Estimates, from a fitted model

compound | ML-estimated shear modulus [GPa]
V3CaPd: 42
Ba0.94Sr0.06O: 36
CLuMo: 80
Bi0.7Sb0.3: 15
YbCo: 28
In3BeBr3Cl2O7: 13
WMo2O6: 100
Al6Sb [R-3m]: 31
BRh2: 73
W3O8: 110
DySb11Nb: 31
Mo2Ni10Ce: 79
Mo0.61Hf0.39: 68
C2Ni3: 77
TiSiO4 [I41/amd]: 110
Mg2Si0.3675Ge0.1225Sn0.5Bi0.01: 39
Si0.25Ge0.75P0.015C1.017: 160
BiH2 [Fm-3m]: 10
Mo0.7W0.3Pb2O5 [C2/m]: 16
Mg2Si0.44Sn0.11Ge0.44Bi0.01: 44
Rh17Eu2: 100
Ti2BO: 140
Ge3W5: 110
OsCl4: 8